Surrogate-model predictions

ML-r2SCAN+rVV10 gives the Au(110)/Nb4O5(100) interface a work of separation per unit area of 2.86 J/m².

ML-r2SCAN+rVV10 gives the NbSi2(0001)/ZrRu(100) interface a work of separation per unit area of 4.87 J/m².

ML-r2SCAN+rVV10 predicts that Im-3m Mo(110) on Pmmm KAuO2(011) (remark: this method failed a lab check: work of separation) has a work of separation per unit area of 3.73 J/m².

ML-r2SCAN+rVV10 predicts that the Ti3AlN(110)/ErAs(100) interface has a work of separation per unit area of 2.52 J/m².

ML-r2SCAN+rVV10 predicts that the TiSi2(010) (Fddd)/SnSe(010) (Cmcm) interface (remark: this method failed a lab check: work of separation) has a work of separation per unit area of 0.97 J/m².

ML-r2SCAN+rVV10 predicts that the YScO3(100)/ZrGeTe4(010) interface has a work of separation per unit area of 0.39 J/m².

ML-r2SCAN+rVV10 predicts that the CuGaS2(110)/LiO(11-20) interface has a work of separation per unit area of 0.85 J/m².

ML-r2SCAN+rVV10 predicts that the Nb3Pt(110)/HfSi(001) interface has a work of separation per unit area of 3.61 J/m².

ML-r2SCAN+rVV10 predicts that Pm-3m VTc(111) on Fm-3m SrSe(100) (remark: this method failed a lab check: work of separation) has a work of separation per unit area of 1.26 J/m².

ML-r2SCAN+rVV10 predicts that the YbIn(111)/YRh2(111) interface has a work of separation per unit area of 3.1 J/m².

ML-r2SCAN+rVV10 gives the rhombohedral LaAlO3(01-12)/K3AuO(100) interface a work of separation per unit area of 0.79 J/m².

ML-r2SCAN+rVV10 gives the t-HfO2(101)/CsS(011) interface a work of separation per unit area of 0.39 J/m².